amorphous S-As (46 at.% As, balance S); ML-r2SCAN with HSE06's shift (remark: a learned potential made the glass; this method failed a lab check); estimated Tauc band gap: 1.91 eV
amorphous niobium titanium oxide (Ti/(Nb+Ti) = 0.29); ML-r2SCAN with HSE06's shift (remark: a learned potential made the glass; this method failed a lab check); estimated Tauc band gap: 4.11 eV
amorphous silicon hafnium titanium oxide (Si0.74Hf0.16Ti0.1O2); ML-r2SCAN with HSE06's shift (remark: a learned potential made the glass; this method failed a lab check); estimated Tauc band gap: 4.82 eV
amorphous SiAlBON (24.4 at.% Si, 7.6 at.% Al, 4.4 at.% B, 57.2 at.% O and 6.4 at.% N); ML-r2SCAN with HSE06's shift (remark: a learned potential made the glass; this method failed a lab check); estimated Tauc band gap: 6.35 eV